These calculated values have been blurred a little, so none is exact

Crystal; Case; Functional; Remark; Binding energy (positive if they attract) (S_O(+4) + Ta_Hf(+1) → S_O–Ta_Hf(+5)) [eV]
monoclinic HfO2; nearest-neighbor pair of a Ta_Hf substitution and S in place of one O atom; approximate HSE06; "S_O–Ta_Hf(+5) may not be converged; the host may rearrange around S_O–Ta_Hf(+5); a level of S_O–Ta_Hf may be missing"; -0.88